O6Pb2VY (Fm-3m) / ML-DFT-r2SCAN / electron effective mass m* 1.87 m₀
Ba2MgBiAs (Cmc21) / ML-r2SCAN, without spin-orbit coupling, over all directions / electron effective mass m* 0.30 m₀
ordered Cs0.5Li0.5YO2 (Cmcm) / ML-DFT-r2SCAN / electron effective mass m* 0.75 m₀
CaKNbO4 (Cmcm) / ML-DFT-r2SCAN / electron effective mass m* 0.88 m₀
F11Li2OV3 (Ibam) / ML-r2SCAN+U+rVV10 / electron effective mass m* 11.8 m₀
Cu3Hg2O5 (Cmmm) / ML-DFT-r2SCAN / electron effective mass m* 1.43 m₀
CuNO (C2/m) / ML-r2SCAN+rVV10 / electron effective mass m* 2.50 m₀
C16H15N2O3Mo (P-1) / ML-r2SCAN+rVV10 / electron effective mass m* 8.1 m₀
O6RaSbTa (P-31c) / ML-DFT-r2SCAN / electron effective mass m* 0.70 m₀
C9H14Cl3O10S3Tb (C2/c) / ML-r2SCAN+rVV10 / electron effective mass m* 9.9 m₀
AgF14Fe4 (Pnnm) / ML-r2SCAN+U / electron effective mass m* 6.6 m₀
Bi3GaO7 (P21) / ML-r2SCAN+U / electron effective mass m* 1.56 m₀
Cs2IrAgH6 (P-3m1) / ML-DFT-r2SCAN / electron effective mass m* 0.94 m₀
Al3As4Tl (Imm2) / ML-r2SCAN+rVV10 / electron effective mass m* 0.222 m₀
Ba3GeLa12PbS20 (Cm) / ML-DFT-r2SCAN / electron effective mass m* 0.94 m₀
Mg3N4W (Pmn21) / ML-HSE06 with spin-orbit coupling where it matters, over all directions / electron effective mass m* 2.28 m₀